Surrogate-model predictions

When Pnma Ni2Ge(001) on I41md NbAs(103) is calculated with ML-r²SCAN+rVV10, the work per unit area to separate the interface into two free surfaces is 2.83 J/m^2.
We ran ML-r²SCAN+rVV10 on Ba2ZnAs2 (110) grown on AgScSe2 (10-10) and found that its work per unit area to separate the interface into two free surfaces is 0.75 J/m^2.
When I4/mmm TiGa3(112) on P6/mmm BaAg5(11-21) is calculated with ML-r²SCAN+rVV10, the work per unit area to separate the interface into two free surfaces is 1.82 J/m^2.
When the BiOCl (001)–Li (110) interface is calculated with ML-r²SCAN+rVV10 (remark: this method failed a lab check: a work of adhesion's change between two substrates), the reversible work per unit area to separate the interface into two free surfaces is 0.92 J/m^2.